Estimated by a model fitted to DFT

We ran surrogate HSE on the Nᵢ–Sn_La complex in hexagonal lanthana (space group P3̄m1, #164) (remark: shallow levels aren't counted) and found that its ε(3+/2+) − E_v is 1.86 eV.
When the Coᵢ–N_S complex in 2H-molybdenum disulphide is calculated with ML-predicted HSE, the binding energy of the complex for neutral pair from neutral constituents (positive if bound) is 1.78 eV.
When the Feᵢ–C_O complex in monoclinic hafnia is calculated with estimated HSE, the binding energy of the complex for C_O²⁻ + Feᵢ¹⁺ → (C_O–Feᵢ)¹⁻ (positive if bound) is 1.46 eV.
We ran ML-predicted HSE on La on Al's site next to interstitial Cl in α-Al2O3 (space group R-3c) and found that its binding energy of the complex for La_Al⁰ + Clᵢ¹⁺ → (La_Al–Clᵢ)¹⁺ (positive if bound) is 0.7 eV.
When C on N's site next to P on N's site in wurtzite AlN (space group P63mc) is calculated with surrogate HSE, the binding energy of the complex for C_N¹⁺ + P_N¹⁺ → (C_N–P_N)²⁺ (positive if bound) is 1.57 eV.
When the Zn_Zr–Ga_Hf complex in HfZrO₄ (HZO) (space group Pc, #7) (ordered alloy structure) is calculated with ML-HSE, the binding energy of the complex for Ga_Hf³⁻ + Zn_Zr²⁻ → (Ga_Hf–Zn_Zr)⁵⁻ (positive if bound) is -0.5 eV.
We ran ML-estimated r²SCAN on diffusion of the Y_Ti-V_Ti complex in rutile titanium dioxide (space group P4₂/mnm, #136) (5- charge state) and found that its migration barrier is 1.96 eV.
We ran estimated HSE on a complex of vanadium in an interstitial position and a substitutional beryllium impurity at the magnesium site in rock-salt magnesium oxide and found that its binding energy of the complex for Be_Mg¹⁻ + vanadiumᵢ⁰ + e⁻ → (Be_Mg–vanadiumᵢ)²⁻ (positive if bound) is 1.88 eV.
When diffusion of the Y_Zn-V_Zn complex in wurtzite zinc oxide (space group P6₃mc, #186) (1- charge state) is calculated with estimated HSE, the migration barrier is 1.31 eV.
When the V_N–Se_O complex in Si₂N₂O (disilicon dinitride oxide) (space group Cmc2₁, #36) is calculated with estimated HSE (remark: shallow levels aren't counted), the ε(1+/0) − E_v is 2.96 eV.
We ran surrogate r²SCAN on Cu migration by the interstitial mechanism in AlAs (space group F-43m) (zinc-blende, charge 0) and found that its migration barrier is 0.37 eV.
When Cr migration by the interstitial mechanism in YF3 (space group Pnma) (orthorhombic, charge +1) is calculated with ML-estimated HSE, the migration barrier is 1.29 eV.
We ran surrogate HSE on the Nᵢ–Al_Si complex in 4H-silicon carbide (space group P6₃mc, #186) (remark: shallow levels aren't counted) and found that its ε(1−/2−) − E_v is 2.65 eV.
We ran ML-predicted r²SCAN on migration of the zirconium interstitial in β-silicon nitride (space group P6₃/m, #176) (1+ charge state) and found that its migration barrier is 0.97 eV.
When the V_P–N_P complex in zinc-blende indium phosphide is calculated with surrogate HSE, the binding energy of the complex for N_P⁰ + V_P³⁺ → (N_P–V_P)³⁺ (positive if bound) is 0.13 eV.
We ran surrogate HSE on migration of the germanium interstitial in rhombohedral LAO (space group R3̄c, #167) (neutral charge state) and found that its migration barrier is 1.04 eV.
When Nb on Zr's site next to S on O's site in monoclinic ZrO2 (space group P21/c) is calculated with surrogate HSE, the binding energy of the complex for Nb_Zr¹⁻ + S_O¹⁻ → (Nb_Zr–S_O)²⁻ (positive if bound) is 0.45 eV.
When the Cᵢ–P_Si complex in c-silicon is calculated with surrogate HSE (remark: shallow levels aren't counted), the ε(1+/0) − E_v is 0.57 eV.
We ran estimated HSE on the Fᵢ–In_Ge complex in α-quartz germania and found that its binding energy of the complex for Fermi level at the host's own trapped hole's level (positive if bound) is 0.17 eV.
When Ca on Ga's site next to a vacancy of As in zinc-blende GaAs (space group F-43m) is calculated with ML-estimated HSE, the binding energy of the complex for Ca_Ga¹⁻ + V_As¹⁺ → (Ca_Ga–V_As)⁰ (positive if bound) is 1.2 eV.
When the Fᵢ–Be_In complex in c-indium(III) oxide is calculated with ML-predicted HSE, the binding energy of the complex for neutral pair from neutral constituents (positive if bound) is 0.97 eV.
When Al on Si's site next to interstitial Li in alpha-quartz SiO2 (space group P3221) is calculated with ML-HSE (remark: shallow levels aren't counted), the E_c − ε(0/2−) is 0.24 eV.
When the Niᵢ–F_Te complex in cubic zinc telluride is calculated with surrogate HSE (remark: shallow levels aren't counted), the ε(1+/1−) − E_v is 1.5 eV.
We ran estimated HSE on Re on W's site next to Sn on W's site in 2H-WSe2 (space group P63/mmc) (remark: shallow levels aren't counted) and found that its E_c − ε(0/1−) is 1.14 eV.
We ran ML-estimated HSE on the F_O–Ag_Ga complex in monoclinic gallium(III) oxide and found that its binding energy of the complex for Ag_Ga⁰ + F_O¹⁺ → (Ag_Ga–F_O)¹⁺ (positive if bound) is 0.63 eV.
When N on O's site next to interstitial H in rutile SnO2 (space group P42/mnm) is calculated with estimated HSE, the binding energy of the complex for neutral pair from neutral constituents (positive if bound) is 1.92 eV.
When migration of the tungsten interstitial in bixbyite yttria (space group Ia3̄, #206) (3+ charge state) is calculated with ML-estimated r²SCAN, the migration barrier is 2.25 eV.
When the Beᵢ–Sc_W complex in tungstenite (tungsten disulfide) (space group P6₃/mmc, #194) is calculated with ML-HSE, the binding energy of the complex for n-type limit, E_F = E_c (positive if bound) is 1.09 eV.
We ran estimated r²SCAN on diffusion of the Ru_Si-V_Si complex in C54 titanium disilicide (space group Fddd, #70) and found that its migration barrier is 1.43 eV.
We ran ML-predicted HSE on the Nb_B–C_B complex in h-boron nitride (remark: shallow levels aren't counted) and found that its ε(3+/2+) − E_v is 0.73 eV.
When the Mnᵢ–As_O complex in C-type scandia is calculated with ML-estimated HSE (remark: shallow levels aren't counted), the ε(2+/1+) − E_v is 2.46 eV.